Output of a DFT surrogate for known or invented materials:

RbSrTaSe4 (P21/m) was studied in ML-r²SCAN+rVV10 shifted to the HSE06 gap, where its n(0) equals 2.28.

Within ML-r²SCAN+rVV10 shifted to the HSE06 gap, Na4As2Te5 (P-1) is found to have a n(0) of 2.93.

K5NpTe5 (C2/m) was studied in ML-r²SCAN+rVV10 shifted to the HSE06 gap, where its n(0) equals 2.58.

Within ML-r²SCAN shifted to the HSE06 gap + spin-orbit coupling, Cs2HfGeSe4 (P21) is found to have a n(0) of 2.38.

CsLuS2 (R-3m) was studied in ML-r²SCAN+rVV10 shifted to the HSE06 gap, where its n(0) equals 2.19.

NaRb2Al3F12 (R-3m) was studied in ML-r²SCAN shifted to the HSE06 gap, where its n(0) equals 1.381.

Within ML-r²SCAN+rVV10 shifted to the HSE06 gap, CaAs2Se4 (Cc) is found to have a n(0) of 3.00.

Na2LaYO4 (P2/m) was studied in ML-r²SCAN shifted to the HSE06 gap, where its n(0) equals 1.84.

CsCaTaSe4 (P21/m) was studied in ML-r²SCAN+rVV10 shifted to the HSE06 gap, where its n(0) equals 2.30.

Within ML-r²SCAN shifted to the HSE06 gap, AgY5S8 (F-43m) is found to have a n(0) of 2.32.

Within ML-r²SCAN+rVV10 shifted to the HSE06 gap, Tl3Te4O10F5 (C2/m) is found to have a n(0) of 2.02.

Within ML-r²SCAN shifted to the HSE06 gap, Sr2CoF6 (Cmce) is found to have a n(0) of 1.486.